Estimates, from a fitted model

Table. ML-estimated highest optical phonon frequency [THz].
Lu₄O₅: 16
Sr₂GeO₄ (strontium orthogermanate): 24
CsYSe₂ (R3̄m, No. 166): 5.8
Tl₂WCl₆: 10
Sb₁.₂Fe₀.₈O₃: 22
InAsS₄: 13
CsNbGe₃O₉: 30
Gd₃HoFe₄O₁₂: 20
TiRhSb: 7.0
K₂PtO₂: 16
Na₂ReH₉: 60
CoOsF₆: 19
CsCo₈: 9.3
Ni₇Te₆Br₂O₁₈: 22
RbNi₂N₅O₁₅: 47
NiRhF6: 18
Tl₂Te₅: 4.8
K₀.₉₅Rb₀.₀₅S₂: 15
K₀.₁₀₁₂Cs₀.₀₀₈₈H₀.₁₅MnO₂.₀₅: 31
Sr₂MgTi₂O₇: 23
Sb₂S₅ (antimony(V) sulfide): 13
CsSc2F7: 17
AuBiTe: 4.3
SrAlAu₃O₇: 22